# Surrogate-model predictions for known or invented materials (not first-principles results)

At the ML-r²SCAN level, SrNiAlAs2 (space group P4/nmm) shows a localized surface plasmon resonance quality factor −ε<sub>1</sub>/ε<sub>2</sub> at 633 nm of 0.0. According to ML-r²SCAN shifted to the HSE06 gap, YAgO3 (space group Pbcm) has an energy at which direct absorption first reaches 10 per micrometre of 3.1 eV. According to ML-r²SCAN, CaMnRh<sub>4</sub> intermetallic (space group F-43m, cubic) has a product of resistivity and mean free path of 11 ×10⁻¹⁶ Ω m². According to ML-r²SCAN+rVV10, Pt(100) on top of HfIr<sub>3</sub>(111) has a work function of Pt minus that of HfIr<sub>3</sub> of 0.9 eV. At the ML-r²SCAN level, Hf<sub>4</sub>IrCu intermetallic (space group Cmmm, orthorhombic) shows a cohesive energy E<sub>c</sub> of 6.6 eV atom⁻¹. At the ML-r²SCAN+rVV10 level, C<sub>10</sub>H<sub>8</sub>CdCl<sub>2</sub>I<sub>2</sub>P<sub>2</sub> (space group P2<sub>1</sub>/c, monoclinic) shows a predicted direct band gap with SOC of 3.1 eV. At the ML-r²SCAN level, PtRh<sub>2</sub>Ir intermetallic (space group Amm2, orthorhombic) shows an absorption cross section per unit volume of a small sphere in water from 700 to 1350 nm of 1.5 μm²/μm³. At the ML-r²SCAN+U level, the bismuth zinc oxide Bi<sub>2</sub>ZnO<sub>4</sub> (space group P4/ncc, tetragonal) shows a mean atomic volume of 16 Å³/atom.